# Properties predicted by machine learning for real and hypothetical materials

Calculations on Fm-3m TiN(100) on Pnma NaMgF3(010) with ML-r2SCAN+rVV10 with HSE06 band edges (remark: this method failed a lab check) yield an electron barrier of 1.98 eV. With ML-r2SCAN+rVV10 with HSE06 band edges, we obtain for a niobium diantimonide (20-1) contact on dicalcium silicide (100) (remark: this method failed a lab check) an electron barrier of 0.61 eV. With ML-r2SCAN+rVV10 with HSE06 band edges, we obtain for P42/mnm IrO2(100) on P21/c As2Se3(010) (remark: this method failed a lab check) an electron barrier of 1.36 eV. Calculations on a magnesium(10-10) contact on Ag2BaGeS4(001) with ML-r2SCAN+rVV10 with HSE06 band edges (remark: this method failed a lab check) yield an electron barrier of 0.45 eV. Calculations on a copper(100) contact on potassium zinc fluoride (100) with ML-r2SCAN+rVV10 with HSE06 band edges (remark: this method failed a lab check) yield an electron barrier of 2.55 eV. Calculations on a PdCoO2(0001) contact on Mg2PN3(100) with ML-r2SCAN+rVV10 with HSE06 band edges (remark: this method failed a lab check) yield an electron barrier of 3.20 eV. Calculations on a Pt3Ge(101) contact on magnesium tungstate (010) with ML-r2SCAN+rVV10 with HSE06 band edges (remark: this method failed a lab check) yield an electron barrier of 1.19 eV. With ML-r2SCAN+rVV10 with HSE06 band edges, we obtain for a niobium digermanide (10-10) contact on thorium dioxide (110) (remark: this method failed a lab check) an electron barrier of 2.07 eV. With ML-r2SCAN+rVV10 with HSE06 band edges, we obtain for a titanium carbide (100) contact on SrAu2O4(112) (remark: this method failed a lab check) an electron barrier of 1.38 eV. Calculations on a LuIr2(111) contact on barium stannate (100) with ML-r2SCAN+rVV10 with HSE06 band edges (remark: this method failed a lab check) yield an electron barrier of -0.66 eV. Calculations on a tantalum carbide (100) contact on indium tantalate (010) with ML-r2SCAN+rVV10 with HSE06 band edges (remark: this method failed a lab check) yield an electron barrier of 1.13 eV. Calculations on Fm-3m LaMg3(110) on P4mm PbTiO3(100) with ML-r2SCAN+rVV10 with HSE06 band edges (remark: this method failed a lab check) yield an electron barrier of 0.16 eV. With ML-r2SCAN+rVV10 with HSE06 band edges, we obtain for a pentatitanium trisilicide (10-11) contact on GeAsSe(001) (remark: this method failed a lab check) an electron barrier of 1.29 eV. Calculations on a neodymium monotelluride (100) contact on copper zinc germanium sulfide (001) with ML-r2SCAN+rVV10 with HSE06 band edges (remark: this method failed a lab check; 4f levels left out) yield an electron barrier of 0.58 eV. Calculations on a neodymium monotelluride (100) contact on hexagonal boron nitride (0001) with ML-r2SCAN+rVV10 with HSE06 band edges (remark: this method failed a lab check; 4f levels left out) yield an electron barrier of 1.45 eV. Calculations on a V3Sb(100) contact on tetraindium triselenide (100) with ML-r2SCAN+rVV10 with HSE06 band edges (remark: this method failed a lab check) yield an electron barrier of 0.11 eV. With ML-r2SCAN+rVV10 with HSE06 band edges, we obtain for a Cr3C(010) contact on RbLaS2(10-14), lattice match 2 (remark: this method failed a lab check) an electron barrier of 0.48 eV. With ML-r2SCAN+rVV10 with HSE06 band edges, we obtain for Fm-3m TiN(100) on I-42d AgAlS2(101) (remark: this method failed a lab check) an electron barrier of 1.14 eV. With ML-r2SCAN+rVV10 with HSE06 band edges, we obtain for an iron(110) contact on GST(0001) (remark: this method failed a lab check) an electron barrier of -0.02 eV. With ML-r2SCAN+rVV10 with HSE06 band edges, we obtain for I41/amd YSi2(001) on I41/a BaMoO4(001) (remark: this method failed a lab check) an electron barrier of 0.89 eV. Calculations on P-421c Pd4S(100) on I4/mmm Ba2SnO4(001) with ML-r2SCAN+rVV10 with HSE06 band edges (remark: this method failed a lab check) yield an electron barrier of 1.94 eV. Calculations on a hafnium dodecaboride (100) contact on potassium tantalate (100) with ML-r2SCAN+rVV10 with HSE06 band edges (remark: this method failed a lab check) yield an electron barrier of -0.21 eV. Calculations on a Zr5Si3(10-10) contact on copper germanium selenide (010) with ML-r2SCAN+rVV10 with HSE06 band edges (remark: this method failed a lab check) yield an electron barrier of -0.04 eV. Calculations on an YPt2(100) contact on zinc tin antimonide (110) with ML-r2SCAN+rVV10 with HSE06 band edges (remark: this method failed a lab check) yield an electron barrier of 0.30 eV. With ML-r2SCAN+rVV10 with HSE06 band edges, we obtain for Fm-3m Ag(100) on I41/amd ScVO4(101) (remark: this method failed a lab check) an electron barrier of 0.53 eV. With ML-r2SCAN+rVV10 with HSE06 band edges, we obtain for a lutetium monosulfide (100) contact on strontium yttrium oxide (001) (remark: this method failed a lab check) an electron barrier of 0.53 eV. With ML-r2SCAN+rVV10 with HSE06 band edges, we obtain for a LiPd(10-11) contact on lanthanum copper oxyselenide (101) (remark: this method failed a lab check) an electron barrier of 1.31 eV. Calculations on a cobalt monosilicide (100) contact on hafnium diselenide (0001) with ML-r2SCAN+rVV10 with HSE06 band edges (remark: this method failed a lab check) yield an electron barrier of 0.19 eV. Calculations on a PrMg(100) contact on trigonal lanthanum oxide (01-11), lattice match 3 with ML-r2SCAN+rVV10 with HSE06 band edges (remark: this method failed a lab check; 4f levels left out) yield an electron barrier of 0.92 eV. Calculations on P6/mmm ThIr5(10-10) on P-3m1 SrMg2As2(0001), fit 2 with ML-r2SCAN+rVV10 with HSE06 band edges (remark: this method failed a lab check) yield an electron barrier of 0.86 eV. With ML-r2SCAN+rVV10 with HSE06 band edges, we obtain for a tantalum arsenide (001) contact on barium triselenide (001) (remark: this method failed a lab check) an electron barrier of 0.63 eV. Calculations on an iron monoboride (110) contact on AlGa3N4(010) [wurtzite (11-20)] with ML-r2SCAN+rVV10 with HSE06 band edges (remark: this method failed a lab check) yield an electron barrier of 1.48 eV.